ML-r²SCAN predicts that In5Be6TaTe9As6 (P4mm) has an unscreened plasma frequency of 2.0 eV.
ML-r²SCAN gives Au4Mn (I4/m) an unscreened plasma frequency of 6.3 eV.
ML-r²SCAN gives BiIr3Sc2 (P4/nmm) an unscreened plasma frequency of 3.6 eV.
ML-r²SCAN gives Pd9Sr2Mg (R-3m) an unscreened plasma frequency of 3.0 eV.
ML-r²SCAN gives InPd6La2Si (Pmmm) an unscreened plasma frequency of 3.3 eV.
ML-r²SCAN predicts that Pb4In3CoBa2 (Cmc2_1) has an unscreened plasma frequency of 2.5 eV.
ML-r²SCAN gives Rh2CoGa4Ti2Ca6 (P-3m1) an unscreened plasma frequency of 2.2 eV.
ML-r²SCAN predicts that V2AgMg2 (C2/c) has an unscreened plasma frequency of 2.4 eV.
ML-r²SCAN predicts that Rh4Fe5Ga2Mg3La6 (Cmmm) has an unscreened plasma frequency of 1.8 eV.
ML-r²SCAN predicts that Zr2PSe2 (R-3m) has a Drude plasma frequency calculated with r2SCAN of 3.6 eV.
ML-r²SCAN gives ZrPdPtZn (I-4m2) an unscreened plasma frequency of 2.2 eV.
ML-r²SCAN gives In5CrHf (P4/mmm) an unscreened plasma frequency of 4.3 eV.
ML-r²SCAN gives RuMgSi2 (Cmcm) an unscreened plasma frequency of 3.3 eV.
ML-r²SCAN gives HfSc2N2 (R-3m) an unscreened plasma frequency of 3.0 eV.
ML-r²SCAN predicts that PtMn5 (P4_32_12) has an unscreened plasma frequency of 2.8 eV.
ML-r2SCAN+rVV10 gives MoTiAs2 (P-3m1) an unscreened plasma frequency of 2.9 eV.
ML-r²SCAN predicts that AlPt15Ge4 (P4/mmm) has an unscreened plasma frequency of 2.1 eV.
ML-r²SCAN gives Sc2Pt4GeAl (Amm2) an unscreened plasma frequency of 3.7 eV.
ML-r²SCAN gives Sr2In2NiTe2Ir5 (R3m) an unscreened plasma frequency of 2.6 eV.
ML-r²SCAN gives Sn3Ag4Sc6Zr2Ge (Pm) an unscreened plasma frequency of 1.9 eV.
ML-r²SCAN predicts that Sn3Ag2La3 (Cmcm) has an unscreened plasma frequency of 1.8 eV.
ML-r²SCAN predicts that HfMgAl6Fe3Ni3Pd2 (P-4m2) has an unscreened plasma frequency of 2.9 eV.
ML-r²SCAN gives Pd6SnFe2Ca6 (C2/c) an unscreened plasma frequency of 2.1 eV.
ML-r²SCAN predicts that AlZnLa (P4/mbm) has an unscreened plasma frequency of 2.7 eV.